A fitted model's guesses for known or invented materials (not simulated directly).

Within ML-r2SCAN meta-GGA, CoGe53 (F-43m) is found to have a shear modulus of 48.9 GPa.
The (10-2) facet of barium orthotellurate (P2_1/c, monoclinic) was studied in ML-r2SCAN meta-GGA, where its surface energy equals 0.85 J/m2.